Estimated by a model fitted to DFT

## HfSiO4 [I41/amd], indium atom occupying a silicon site paired with a hafnium vacancy
ML-predicted HSE06 results
remark: shallow levels aren't counted
-3/-4 level, VBM-referenced: 2.71 eV

## baddeleyite (ZrO2), Mo in place of one Zr atom paired with a V_O vacancy
ML-estimated HSE06 results
remark: shallow levels aren't counted
ε(+1/0) referenced to the valence band edge: 3.77 eV

## cubic BAs [F-43m], F_As substitutional defect immediately neighbouring the Ba_B substitutional defect
ML-estimated HSE06 results
remark: shallow levels aren't counted
location of ε(+1/0) above the valence band edge: 0.81 eV

## monoclinic HfO2 [P21/c], Si_Hf-Cr_i complex
surrogate HSE06 results
remark: shallow levels aren't counted
energy of the -1/-2 transition above the valence band top: 4.97 eV

## β-Ga2O3, F_i interstitial beside beryllium substituting for gallium
ML-HSE06 results
remark: shallow levels aren't counted
ε(-1/-2) − E_V: 2.2 eV

## germanium, K_Ge-F_i complex
surrogate HSE06 results
remark: shallow levels aren't counted
transition level above valence band (0/-1): 0.47 eV

## bixbyite Sc2O3, Cu_i-K_i pair
ML-predicted HSE06 results
remark: shallow levels aren't counted
+2/0 thermodynamic level (from VBM): 4.67 eV

## beta-Si3N4 [P63/m], Li on Si's site next to interstitial O
ML-estimated HSE06 results
remark: shallow levels aren't counted
thermodynamic charge transition level (-3/-5) from the valence band: 3.91 eV